Within ML-r2SCAN+rVV10, amorphous Ti70Ge17Nb13 oxide (remark: a learned potential made the glass) is found to have a mass per unit volume of 4.06 g/cc.
Within ML-DFT (r2SCAN), La4Ru3Pt7 [No. 136] is found to have a predicted band-gap energy of 0.00 eV.
Within ML-r2SCAN with HSE06 band edges, F at the O position in Na3Ca2OsO6 [No. 12] (remark: further charges may be stable) is found to have an ε(0/−) − E_v of 2.79 eV.
a Pt3Sn/c-BN (110) Schottky junction was studied in ML-DFT (r2SCAN), where its interface energy E_int equals 3.75 J/m².
Within ML-DFT (r2SCAN), LaNb2Fe3 [No. 123] is found to have a predicted band-gap energy of 0.00 eV.
Tl2VCl6 [I4/mmm] was studied in ML-r2SCAN+U+rVV10 (remark: without LO-TO splitting), where its highest Γ-point phonon frequency equals 365 cm⁻¹.
Within ML-r2SCAN with HSE06 band edges, interstitial N in CdTiN2 [No. 33] (remark: further charges may be stable) is found to have an ε(0/−) − E_v of 1.97 eV.
a Th5Te4(110) slab [No. 87] was studied in an ML model of the study of adsorption in HSE06 (starting from r2SCAN's structures), where its adsorption energy E_ads of H at the HSE06 level equals -0.66 eV.
CuTcO4 [No. 12] was studied in ML-DFT (r2SCAN), where its electronic dielectric constant equals 7.75.
Within ML-hybrid DFT (HSE06), a-Ta8Ge27Se65 (at.%) (remark: a learned potential made the glass) is found to have a predicted E_g (without band tails) of 2.16 eV.
Within ML-r2SCAN with HSE06 band edges, interstitial Pb in PbSiS3 [No. 62] (optimal growth conditions for forming the defect) (remark: further charges may be stable) is found to have an E_form (E_F at midgap) of 1.91 eV.
Within ML-r2SCAN+rVV10, an Y2TeSe2(10-14) slab [No. 166] is found to have a surface energy per unit area of 0.47 J/m².
amorphous Fe67W33 oxide was studied in ML-DFT (r2SCAN) (remark: a learned potential made the glass), where its dielectric constant κ (static) equals 12.6.
NaYIn2Br6 [No. 146] was studied in ML-r2SCAN+rVV10, where its effective hole mass equals 2.65 mₑ.
Within ML-r2SCAN+rVV10 with HSE06 band edges, sodium tantalate (001) with a silver (001) overlayer is found to have a barrier height Φ_Bn of 0.21 eV.
Within ML-r2SCAN+rVV10 with HSE06 band edges, 1L-BiOCl/lead (100) (remark: this method failed a lab check) is found to have a barrier height Φ_Bn of -0.30 eV.